Estimated by a model fitted to DFT

formula & method & remark & work of separation [J/m²] \\
\hline
spinel MgIn$_{2}$S$_{4}$(100) on top of cubic Cu$_{3}$TaS$_{4}$(100) & ML-predicted r2SCAN+rVV10 & - & 0.6 \\
tetragonal Sn(100) on top of η′-Cu$_{6}$Sn$_{5}$(110) & ML-predicted r2SCAN+rVV10 & - & 1.37 \\
bcc Ta(111) on top of tetragonal CuGaSe$_{2}$(110) & ML-predicted r2SCAN+rVV10 & this method failed a lab check: work of separation & 2.92 \\
C2/c LaNbO4(22-1) on P-1 Bi4O7(010) & ML-predicted r2SCAN+rVV10 & - & 0.95 \\